Output of a DFT surrogate for known or invented materials:

Mg$_{2}$GeSiAs$_{4}$ in R32, #155 / ML-r2SCAN+rVV10 and r2SCAN / maximum harvesting FOM (e$_{31}$,f)²/(ε_0ε_r): 0.2 GPa
triclinic C₁₄H₁₁EuN₂O₁₁ in P-1, #2 / ML-r2SCAN meta-GGA / birefringence Δn: 0.36
K$_{2}$O(111)/Bi$_{2}$MoO$_{6}$(100) interface / ML-r2SCAN+rVV10 with HSE06 band edges / CBO (film − the substrate): 2.2 eV
Bi$_{3}$Mg$_{2}$Nb$_{3}$O$_{14}$ in R$\bar{3}$m, #166 / ML-r2SCAN shifted to the HSE06 gap with spin–orbit coupling / refractive index at 589 nm (E ⊥ c): 2.6
WFe$_{2}$Nb in Fm$\bar{3}$m, #225 / ML-r2SCAN meta-GGA / ε$_{2}$ at 633 nm: 24
SrPd$_{2}$ZnGa in I$\bar{4}$m2, #119 / ML-r2SCAN meta-GGA / absorption cross section per unit volume of a small sphere in water from 400 to 700 nm: 29 μm²/μm³
Ta2CuGa3 in Fmmm / ML-r2SCAN meta-GGA / T$_{lum}$ (film thickness 10 nm): 22 %
Mg3AuGa in C2/m / ML-r2SCAN meta-GGA / reflectance dip wavelength: 670 nm